Machine-learning estimates, not calculations

| Crystal | Functional | Remark | Result |
|---|---|---|---|
| R-3m AgScO2(01-12) on P4/nmm PbClF(001) | estimated r2SCAN+rVV10 | - | work of separation per unit area 0.46 J/m2 |
| 1T-PtTe2(0001) with a fcc Pb(100) overlayer | estimated r2SCAN+rVV10 | - | work of separation per unit area 0.64 J/m2 |
| P6/mmm TaB2(10-11) on C2/m BaBiO3(111) | estimated r2SCAN+rVV10 | this method failed a lab check: work of separation | work of separation per unit area 2.83 J/m2 |
| Im-3m Fe(110) on P4/mbm Nb3B2(111) | estimated r2SCAN+rVV10 | - | work of separation per unit area 4.99 J/m2 |
| tetragonal Cu2ZnSiTe4(110) with a L12 ThRh3(110) overlayer | estimated r2SCAN+rVV10 | this method failed a lab check: work of separation | work of separation per unit area 2.52 J/m2 |
| rhombohedral NaRhO2(10-14) with a cubic BaTe(100) overlayer | estimated r2SCAN+rVV10 | - | work of separation per unit area 0.72 J/m2 |
| cubic MgS(100) with a cubic YIr2(110) overlayer | estimated r2SCAN+rVV10 | this method failed a lab check: work of separation | work of separation per unit area 1.73 J/m2 |
| cubic SrF2(111) with a rhombohedral Bi4Se3(0001) overlayer | estimated r2SCAN+rVV10 | this method failed a lab check: work of separation | work of separation per unit area 0.29 J/m2 |
| film of Ca(001) on ZrO2(110) (polar orthorhombic hafnia structure) | estimated r2SCAN+rVV10 | this method failed a lab check: a work of adhesion's change between two substrates | interface separation energy 1.67 J/m2 |
| tetragonal Nb5Si3(100) with a cubic Nb3Al2C(100) overlayer | estimated r2SCAN+rVV10 | - | work of separation per unit area 4.05 J/m2 |
| Imm2 Cu2SnTe3(101) on Fd-3m Si(111) | estimated r2SCAN+rVV10 | this method failed a lab check: work of separation | work of separation per unit area 1.64 J/m2 |
| tetragonal Ti5Te4(100) with a tetragonal Ti4O5(101) overlayer | estimated r2SCAN+rVV10 | - | work of separation per unit area 1.33 J/m2 |
| tetragonal Mo5Si3(101) with a cubic MgAg(110) overlayer | estimated r2SCAN+rVV10 | - | work of separation per unit area 2.45 J/m2 |
| Mo(110) on TiC(001) (rock salt structure) | estimated r2SCAN+rVV10 | this method has passed no lab check, and failed one on pairs that react | interface separation energy 3.9 J/m2 |
| film of Mg(0001) on VC(001) (rock salt type) | estimated r2SCAN+rVV10 | this method has passed no lab check, and failed one on pairs that react | interface separation energy 1.88 J/m2 |
| cubic CaTe(100) with a tetragonal AgYTe2(001) overlayer | estimated r2SCAN+rVV10 | - | work of separation per unit area 0.33 J/m2 |